Crystal	Theory	Shortest interfacial contact distance [Å]
rhombohedral Ga2O3(01-12) with a LuS(100) overlayer	ML-r2SCAN+rVV10	2.06
Os2Ni(001) (I4/mcm) with a cubic TaN(100) overlayer	ML-r2SCAN+rVV10	2.25